Task: estimate the ML-r²SCAN+rVV10 result for R-3c LaAlO3(11-20) on Cmcm VB(010) (remark: this method failed a lab check).
Answer: work of separation per unit area 2.51 J/m^2

Q: What does ML-r²SCAN+rVV10 give for Fm-3m Au(111) on I4/mmm Sr3Ti2O7(001) (remark: this method failed a lab check)?
A: The work of separation per unit area is 0.78 J/m^2.

Q: What does ML-r²SCAN+rVV10 give for strontium selenide (100) on calcium manganite (100) (remark: this method failed a lab check)?
A: The work of separation per unit area is 0.87 J/m^2.

Task: estimate the ML-DFT-r2SCAN result for the (001) face of Y₄As₂PS [P2/m, No. 10].
Answer: surface energy 1.28 J/m^2

Task: estimate the ML model of the study of adsorption in HSE06 (starting from r²SCAN's structures) result for the (0001) face of CaSi₃H₂O₅ [P6₃/m, No. 176].
Answer: energy of adsorption of CO from the Heyd–Scuseria–Ernzerhof (HSE06) functional -0.07 eV

Q: What does ML-DFT-r2SCAN give for a-B–Te–O–N (38.2 at.% B, 8.4 at.% Te, 12.3 at.% O and 41.2 at.% N) (remark: a learned potential made the glass)?
A: The static k value is 7.6.

Task: estimate the ML-r²SCAN+rVV10 result for InSiTe [R3̄m, No. 166] (remark: without LO-TO splitting).
Answer: top zone-centre optical mode 428 cm^-1

Task: estimate the ML-DFT-r2SCAN result for intermetallic Pd₂Cd [P6₃/mmc, No. 194].
Answer: intrinsic resistivity at 300 K 6.1 μΩ·cm

Task: estimate the ML-DFT-r2SCAN result for diamond(001) with a zirconium digermanide overlayer.
Answer: interfacial energy 3.31 J/m^2

Task: estimate the ML-DFT-r2SCAN result for the (112̄) face of calcium nitride (Ca₈N₅) [C2/m, No. 12].
Answer: work function Φ 2.56 eV

Q: What does ML-DFT-r2SCAN give for a stack with a mixed oxide of gallium (75%) and vanadium (25%) between amorphous SiO₂ and amorphous HfO₂ (remark: a learned potential made the glass; this method failed a lab check; the HfO2 is largely crystalline)?
A: The Vth shift is 0.076 V.

Q: What does ML-r²SCAN+rVV10 give for the (101̄0) face of potassium tin nitride (KSnN) [P6₃mc, No. 186]?
A: The IP is 2.38 eV.

Q: What does ML-DFT-r2SCAN give for rubidium sodium yttrium fluoride (Rb₂NaYF₆) [Fm3̄m, No. 225]?
A: The G is 22.0 GPa.

Q: What does ML-HSE06 + SOC give for In0.5Ga0.5P/Al0.5625In0.4375As on GaP0.875Sb0.125(110) (remark: this method failed a lab check)?
A: The band offset VBM(first layer) − VBM(second layer) is -0.38 eV.

Q: What does an ML model of a dielectric-dependent hybrid + SOC give for the calcium stannate/K₀.₅Na₀.₅SbO₃ heterojunction grown on Ba₀.₅Pb₀.₅TiO₃(001) (remark: this method failed a lab check)?
A: The band offset CBM(second layer) − CBM(first layer) is -2.72 eV.

Q: What does ML-r²SCAN+rVV10 give for scandium thallium iron nitride (Sc₄Tl₃FeN₈) [P1̄, No. 2]?
A: The ΔHf is -0.76 eV per atom.

Task: estimate the ML-DFT-r2SCAN result for CsNa₂BO₃ [Pmmn, No. 59] (at T = 300 K).
Answer: monoisotopic lattice thermal conductivity 2.06 W/m·K

Task: estimate the ML-DFT-r2SCAN result for a-CoMoTaB (atomic ratio Co:Mo:Ta:B = 47:10:3:40) (remark: a learned potential made the glass).
Answer: mass density (ρ) 8.51 g/cm^3

Q: What does ML-r²SCAN+rVV10 give for Cu₃Au(111) on hafnium oxide (111) (baddeleyite type) (remark: this method failed a lab check)?
A: The interface separation energy is 0.90 J/m^2.

Task: estimate the ML model of the study of adsorption in HSE06 (starting from r²SCAN's structures) result for the (010) surface of Mo3GaCa5 [Fmm2].
Answer: DFT-HSE06 adsorption energy of atomic hydrogen -0.88 eV

Q: What does ML-DFT-r2SCAN give for boron phosphide (001) with a ZrGa₂ overlayer?
A: The interfacial energy is 1.22 J/m^2.

Q: What does ML-DFT-r2SCAN give for intermetallic GdPt₂Au₅Sn₂ [I4/mmm, No. 139]?
A: The G is 24.0 GPa.

Task: estimate the ML-DFT-r2SCAN result for VBi3Ni4 [I4/mmm].
Answer: bulk modulus B0 79 GPa

Q: What does ML-DFT-r2SCAN give for intermetallic Y₂ZnGa₈ [P4/mmm, No. 123]?
A: The predicted band gap is 0.00 eV.

Q: What does ML-DFT-r2SCAN give for the (001) surface of Li2BaSi [Pmmn]?
A: The work function Φ is 1.91 eV.

Q: What does ML-DFT (LDA) give for the (100) face of AcCrOSe₂ [C2/m, No. 12]?
A: The work function Φ is 4.65 eV.

Task: estimate the ML-DFT-r2SCAN result for the (100) face of intermetallic Ba₂PdAg [P2₁/m, No. 11].
Answer: r²SCAN ΔE_ads(H) -0.49 eV

Q: What does ML-r²SCAN+rVV10 give for a-Ti–Te–Al–Ga–O (16.3 at.% Ti, 10.4 at.% Te, 4.2 at.% Al, 3.8 at.% Ga and 65.3 at.% O) (remark: a learned potential made the glass)?
A: The ΔEf is -2.48 eV per atom.

Q: What does ML-r²SCAN+rVV10 give for bilayer YGeTe3 (remark: this method failed a lab check)?
A: The separation energy per unit area is 0.270 J/m^2.

Task: estimate the ML-r²SCAN, quasi-harmonic to first order result for V2W [P-3m1].
Answer: direction-averaged linear expansion coefficient αL(300 K) computed with the r2SCAN functional 6.1 ppm/K

Q: What does ML-r²SCAN+rVV10 give for Np6Hg6Sb15RuO2 [Cmc21]?
A: The predicted band gap is 0.00 eV.

Q: What does ML-DFT-r2SCAN give for SiAl on amorphous ZrO2 (remark: a learned potential made the glass; this method failed a lab check)?
A: The Φm,eff is 3.67 eV.